compound, functional, remark, mass density ρm [g/cm3]
amorphous Ta67Hf20Sc13 oxide, ML-r2SCAN+rVV10, a learned potential made the glass, 7.7